Machine-learning estimates for materials that may not exist

1. KAu<sub>3</sub>Ti<sub>2</sub>O<sub>6</sub> (C2/m): ML-r2SCAN energy of formation -1.93 eV/atom
2. (20-1) Lu<sub>3</sub>(BO<sub>3</sub>)<sub>2</sub>F<sub>3</sub> surface (C2/c): ML-r2SCAN surface energy 0.87 J/m2
3. Fe<sub>3</sub>Y/amorphous HfO<sub>2</sub> stack: ML-r2SCAN (remark: a learned potential made the glass; this method failed a lab check) effective work function 3.45 eV
4. chalcopyrite GaAlP<sub>2</sub>, magnesium substituting for gallium: ML-HSE06 (remark: further charges may be stable) transition level above valence band (+1/0) 0.01 eV
5. Y<sub>2</sub>S<sub>3</sub> (Ia-3), V<sub>Y</sub> migration, ion charge: 3, path: the easiest: ML-r2SCAN on a learned potential's paths migration barrier 1.56 eV
6. crystalline Cr<sub>3</sub>Ir/amorphous ZrO<sub>2</sub> stack: ML-r2SCAN (remark: a learned potential made the glass) unrelaxed work of separation 3.24 J/m²
7. Cs2Ca2UPaAs3Se3 (P-1): ML-r2SCAN+rVV10 shear modulus 21.2 GPa
8. amorphous Se<sub>0.79</sub>As<sub>0.15</sub>Si<sub>0.06</sub>: ML-r2SCAN+D3 (remark: a learned potential made the glass) estimated gap without tail states 1.69 eV
9. ScBe4C2N (R3m), Be and C on each other's sites, charge: 0: ML-r2SCAN energy to exchange two nearby atoms 4.04 eV
10. Zr<sub>3</sub>Ag/amorphous Al<sub>2</sub>O<sub>3</sub> stack: ML-r2SCAN (remark: a learned potential made the glass; this method failed a lab check) effective work function 3.72 eV
11. film of bct In(101) on cubic C(100): ML-r2SCAN+rVV10 with HSE06 band edges (remark: this method failed a lab check) electron barrier 4.35 eV
12. BaCuN (P4<sub>2</sub>/mmc): ML-vdW-DF3-opt2 energy of formation -0.43 eV/atom